{"compound": "Mn1 Pd1 Ru1 Sc1", "space_group": "#216", "method": "ML-r²SCAN", "plasma frequency [eV]": 3.78}
{"compound": "Ir3 Zn7", "space_group": "#12", "method": "ML-r²SCAN", "plasma frequency [eV]": 4.73}
{"compound": "Hf2AlMn", "space_group": "P63/mmc", "method": "ML-r²SCAN", "plasma energy ħω_p (r2SCAN) [eV]": 2.48}
{"compound": "Tb2Ir2Be", "space_group": "C2/c", "method": "ML-r²SCAN", "plasma frequency [eV]": 2.68}
{"compound": "Al1 In1 Mg3", "space_group": "#62", "method": "ML-r²SCAN", "plasma frequency [eV]": 5.99}
{"compound": "MgNi2In2", "space_group": "P-3m1", "method": "ML-r²SCAN", "plasma frequency [eV]": 5.59}
{"compound": "ZnInNi4Rh5", "space_group": "I4/mmm", "method": "ML-r²SCAN", "plasma frequency [eV]": 4.30}
{"compound": "Tm3Rh2Zn3", "space_group": "Cm", "method": "ML-r²SCAN", "plasma frequency [eV]": 3.47}
{"compound": "Cu4 In1 Pd7", "space_group": "#2", "method": "ML-r²SCAN", "plasma frequency [eV]": 4.67}
{"compound": "Pd20 Sc7", "space_group": "#148", "method": "ML-r²SCAN", "plasma frequency [eV]": 2.93}
{"compound": "Be3 Ca2 Nb1 Pt8 Y4", "space_group": "#107", "method": "ML-r²SCAN", "plasma frequency [eV]": 3.20}
{"compound": "Cu3 Ni4 Si1", "space_group": "#139", "method": "ML-r²SCAN", "plasma frequency [eV]": 4.98}
{"compound": "Au3 Ge8 Rh9 Sb1 Sc3", "space_group": "#174", "method": "ML-r²SCAN", "plasma frequency [eV]": 2.64}
{"compound": "Al7 Ba2 Ir2 Ni1", "space_group": "#123", "method": "ML-r²SCAN", "plasma frequency [eV]": 3.36}
{"compound": "Ac1 O1", "space_group": "#176", "method": "ML-r2SCAN+rVV10", "plasma frequency [eV]": 1.77}
{"compound": "Sc4SbNb2", "space_group": "Cmcm", "method": "ML-r²SCAN", "plasma frequency [eV]": 2.13}